tetragonal BaHI(001) on tetragonal CdZnTe2(100) [zincblende (110)] was studied in ML-r2SCAN+rVV10 with HSE06 band edges, where its conduction band offset (film relative to the substrate) equals 1.2 eV. Within ML-DFT (r2SCAN), Sc4CoZn [C2/c] (remark: probably metallic, and in good metals electrons carry most of the heat) is found to have a minimum lattice thermal conductivity κ_min of 0.70 W/(m·K).